Estimates for ideal, clean interfaces

[estimated r²SCAN+rVV10] R32 Ni3S2 (01-12)/Cmcm Al2TiO5 (010) interface (remark: this method failed a lab check: work of separation): W_sep = 0.96 J/m^2
[estimated r²SCAN+rVV10] I4/mmm NbGa3(101) on I41/amd LuPO4(110) (remark: this method failed a lab check: work of separation): W_sep = 0.81 J/m^2
[estimated r²SCAN+rVV10] P4/mmm MnPt (001)/Fd-3m TiW (111) [bcc (111)] interface: W_sep = 4.67 J/m^2
[estimated r²SCAN+rVV10] aluminium diboride-structured ScB2 (10−11) with a Sc (0001) overlayer (remark: this method has passed no lab check, and failed one on pairs that react): W_sep = 3.09 J/m^2
[estimated r²SCAN+rVV10] MnP-structured NiGe (210) with a CuAu (101) overlayer (remark: this method has passed no lab check, and failed one on pairs that react): W_sep = 2.21 J/m^2
[estimated r²SCAN+rVV10] Fm-3m Cu (111)/R-3m RbTmO2 (10-14) interface (remark: this method failed a lab check: work of separation): W_sep = 0.85 J/m^2
[estimated r²SCAN+rVV10] fluorite-structured BaF2 (110) with a Co (0001) overlayer (remark: this method failed a lab check: a work of adhesion's change between two substrates): W_sep = 0.44 J/m^2
[estimated r²SCAN+rVV10] Pa-3 PtAs2 (110)/Fm-3m MgO (100) interface: W_sep = 0.48 J/m^2
[estimated r²SCAN+rVV10] P6222 NbGe2(10-10) on Fm-3m Pb(100): W_sep = 1.49 J/m^2
[estimated r²SCAN+rVV10] P4/mbm Mo3B2 (110)/Fm-3m ZrN (100) interface: W_sep = 3.14 J/m^2
[estimated r²SCAN+rVV10] Fm-3m Ag (110)/F-43m AlAs (111)B interface (remark: this method failed a lab check: work of separation): W_sep = 1.63 J/m^2
[estimated r²SCAN+rVV10] Pmmn CuTe (001)/I4/m Ti4O5 (101) interface: W_sep = 2.13 J/m^2
[estimated r²SCAN+rVV10] P4/nmm TaMoN (001)/P63/mmc Tl (0001) interface: W_sep = 1.14 J/m^2
[estimated r²SCAN+rVV10] P63/mmc NiAs (10-10)/P42/mnm IrO2 (100) interface: W_sep = 1.91 J/m^2
[estimated r²SCAN+rVV10] Pbcn FeAl3Si2 (100)/R-3m Y2C (0001) interface: W_sep = 2.45 J/m^2
[estimated r²SCAN+rVV10] P4132 Mo3Al2C (100)/P4/mmm TiAl (001) interface: W_sep = 4.78 J/m^2
[estimated r²SCAN+rVV10] P-6m2 TaN (10-11)/Fm-3m Ag (100) interface: W_sep = 2.88 J/m^2
[estimated r²SCAN+rVV10] Pm-3m LuMg (110)/Pnma MoGe2 (001) interface: W_sep = 3.18 J/m^2
[estimated r²SCAN+rVV10] Pm-3m HfRu (111)/Im-3m W (110) interface: W_sep = 5.01 J/m^2
[estimated r²SCAN+rVV10] Pm-3m TiRu(110) on P63/mmc Cd(0001): W_sep = 2.36 J/m^2
[estimated r²SCAN+rVV10] I4/mcm W5Si3 (110)/P63/mmc La (0001) interface: W_sep = 3.01 J/m^2
[estimated r²SCAN+rVV10] Pm-3m VTc (100)/I4/mmm ZrAl3 (001) interface: W_sep = 4.77 J/m^2
[estimated r²SCAN+rVV10] I4/mmm Pt2Si (101)/Im-3m Fe (110) interface: W_sep = 3.55 J/m^2
[estimated r²SCAN+rVV10] P63/mcm Nb5N6 (10-12)/I4/mmm TiGa3 (101) interface: W_sep = 2.8 J/m^2